- Sr4Mn3FeSn8O24 (C2221): ML-r2SCAN+U, with HSE06's ε∞ total (electronic + ionic) dielectric constant 14.7
- Mg2IrS4 (Pnma), (100) surface: ML-r²SCAN ionisation energy 5.66 eV
- NaScSn3Se2S6 (P3): ML-HSE06 predicted electronic band gap 2.04 eV
- amorphous SiO2/HfO2 stack with an oxide layer whose cations are 50% gallium and 50% molybdenum: ML-r²SCAN (remark: a learned potential made the glass; this method failed a lab check; the HfO2 is largely crystalline) ΔVT -0.018 V
- YIr2 on Ge(111): ML-r2SCAN with HSE06 band edges (remark: this method failed a lab check) electron barrier height 0.47 eV
- AgAl3Sr2Te2 (C2): ML-r2SCAN+rVV10 heat of formation -0.74 eV per atom
- BaLuNi2In4 (Amm2): ML-r²SCAN heat of formation -0.42 eV per atom
- hexagonal zinc oxide (10-10) deposited on B1 lutetium nitride (100): ML-r2SCAN+rVV10 with HSE06 band edges valence band offset (ZnO relative to LuN) -2.00 eV
- amorphous 39.9Bi2O3–60.1BaO (mol%): ML-r2SCAN+rVV10 (remark: a learned potential made the glass) E_form -1.93 eV per atom
- Y7Sc4NiS10 (P63/mmc): ML-HSE06 predicted electronic band gap 0.00 eV
- amorphous As42Nb20Te25Se13: ML-r²SCAN (remark: a learned potential made the glass) static relative permittivity εr 19.7
- Tm2YB6 (Pbam), (100) surface: ML-r²SCAN electron work function 3.42 eV